compound & functional & remark & work of separation [J/m²] \\
\hline
Pna21 MgSiN2(100) on P63/mmc Ru(0001) & ML-r²SCAN+rVV10 & this method failed a lab check & 2.86 \\
P-6m2 InSe(0001) on Fm-3m Cu(111), fit 2 & ML-r²SCAN+rVV10 & this method failed a lab check & 0.88 \\
P21/c MoO2(010) on R-3m Bi2Te2S(0001) & ML-r²SCAN+rVV10 & this method failed a lab check & 0.19 \\
Pm-3m PrHg(110) on I4/mmm TiH2(112) & ML-r²SCAN+rVV10 & this method failed a lab check & 1.85 \\
C2/m MgV2O6(001) on F-43m GaAs(110) & ML-r²SCAN+rVV10 & this method failed a lab check & 0.36 \\
cubic KBr(110)/trigonal Er$_2$O$_2$Se(0001) interface & ML-r²SCAN+rVV10 & this method failed a lab check & 0.28 \\
Fm-3m LiF(100) on P63/mmc Ru(0001) & ML-r²SCAN+rVV10 & this method failed a lab check & 0.57 \\
Fm-3m NdS(100) on I41/a BaWO4(101) & ML-r²SCAN+rVV10 & this method failed a lab check & 0.52 \\
Fm-3m Au(111) on I-42d AgInTe2(110) & ML-r²SCAN+rVV10 & this method failed a lab check & 1.02 \\
cubic Mg$_2$GeO$_4$(111)/tetragonal HfO$_2$(101) interface & ML-r²SCAN+rVV10 & this method failed a lab check & 2.25 \\
P63mc CdS(10-10) on Fd-3m Co3O4(110), fit 2 & ML-r²SCAN+rVV10 & this method failed a lab check & 1.08 \\
cubic CdTe(110)/orthorhombic SrTa$_2$O$_6$(001) interface, lattice match 4 & ML-r²SCAN+rVV10 & this method failed a lab check & 0.39 \\